ML-r2SCAN, from the Fermi surface gives tetragonal Cu6Ge2SeS7 [P4/mmm] a ⟨ω_p⟩ of 1.70 eV.
ML-r²SCAN gives Sc3MnIn3Co3Ge3 [R3m] an estimated bandgap of 0.00 eV.